Within ML-r²SCAN, CaGdMgNbO$_6$ [Cm, no. 8] is found to have a high-frequency relative permittivity of 4.27.

Ta$_2$O$_5$/SiO$_2$-doped HfO$_2$ glass (9.9 mol% Ta$_2$O$_5$ and 5.5 mol% SiO$_2$) was studied in ML-r²SCAN (remark: a learned potential made the glass), where its ε$_s$ equals 18.1.

A native B interstitial (B$_{i}$) in Ca$_8$Ni$_3$BBrN$_8$ [P$\bar{1}$, no. 2] was studied in ML-DD-RSH-CAM (remark: further charges may be stable), where its (0/+1) CTL above the VBM equals 1.68 eV.

Be$_7$Cd$_7$GeTe$_{16}$ [Pc, no. 7] was studied in ML-r2SCAN+rVV10, where its predicted VBM–CBM gap equals 0.85 eV.